Machine-learning estimates, not calculations

- wurtzite GaN, complex formed by arsenic incorporated on the nitrogen sublattice and vanadium at an interstitial site: ML-HSE06 (remark: shallow levels aren't counted) transition level above valence band (+1/0) 2.93 eV
- zinc-blende GeSi, boron–platinum complex (B_Ge–Pt_Si), modeled as an ordered alloy: estimated HSE06 (remark: shallow levels aren't counted) transition level above valence band (+1/0) 0.26 eV
- monoclinic O2Zr [No. 14], selenium–vacancy complex (Se_O–v_O): ML-predicted HSE06 (remark: shallow levels aren't counted) transition level above valence band (+2/+1) 3.99 eV
- ceria (CeO2) [Fm-3m], Cl on O's site next to interstitial K: surrogate HSE06 (remark: shallow levels aren't counted) transition level above valence band (+4/+2) 0.49 eV
- bixbyite In2O3 [Ia-3], Re on In's site next to a vacancy of O: surrogate HSE06 (remark: shallow levels aren't counted) transition level above valence band (+2/+1) 2.23 eV
- HfO4Zr [No. 7], bromine–fluorine complex (Br_O–F_i), modeled as an ordered alloy: ML-predicted HSE06 (remark: shallow levels aren't counted) transition level above valence band (+2/0) 1.25 eV
- rutile SnO2 [P42/mnm], vacancy of Sn next to interstitial Cl: ML-predicted HSE06 (remark: shallow levels aren't counted) transition level above valence band (+2/+1) 0.43 eV
- C [No. 227], phosphorus–hydrogen complex (P_C–H_i): ML-predicted HSE06 (remark: shallow levels aren't counted) transition level above valence band (+2/+1) 0.53 eV
- theta-Al2O3, carbon–nitrogen complex (C_O–N_O): ML-HSE06 (remark: shallow levels aren't counted) transition level above valence band (+4/+3) 0.45 eV
- zircon-type HfO4Si, sulfur–scandium complex (S_O–Sc_Si): ML-estimated HSE06 (remark: shallow levels aren't counted) transition level above valence band (+1/-1) 2.39 eV
- wurtzite OZn, sodium–cobalt complex (Na_Zn–Co_i): ML-HSE06 (remark: shallow levels aren't counted) transition level above valence band (+2/+1) 0.81 eV
- monoclinic HfO2 [P21/c], interstitial Mn next to interstitial Ni: ML-HSE06 (remark: shallow levels aren't counted) transition level above valence band (+5/+4) 1.61 eV
- wurtzite AlN, cadmium–zirconium complex (Cd_Al–Zr_Al): ML-estimated HSE06 (remark: shallow levels aren't counted) transition level above valence band (0/-1) 5.04 eV
- zircon (O4SiZr), nickel–copper complex (Ni_Zr–Cu_i): ML-HSE06 (remark: shallow levels aren't counted) transition level above valence band (+3/+2) 0.02 eV
- 4H-CSi, palladium–sulfur complex (Pd_Si–S_C): estimated HSE06 (remark: shallow levels aren't counted) transition level above valence band (+1/0) 1.28 eV
- monoclinic Ga2O3, tungsten–hydrogen complex (W_Ga–H_i): estimated HSE06 (remark: shallow levels aren't counted) transition level above valence band (+4/+3) 1.51 eV